Machine-learning estimates, not calculations

compound  theory  remark  work of separation [J/m²]
orthorhombic Si2N2O(100) covered by TaN(11-20) (P-6m2)  estimated r2SCAN+rVV10  this method failed a lab check: work of separation  3.59